Surrogate-model predictions

AgMg(110) on RhSi(110) (FeSi structure) / ML-predicted r²SCAN+rVV10 (remark: this method has passed no lab check, and failed one on pairs that react) / interfacial cleavage energy: 2.28 J m⁻²
hexagonal NbAu$_{2}$(10-10)/tetragonal CuGaS$_{2}$(103) / ML-predicted r²SCAN+rVV10 (remark: this method failed a lab check: work of separation) / work of separation (WoS): 2.82 J m⁻²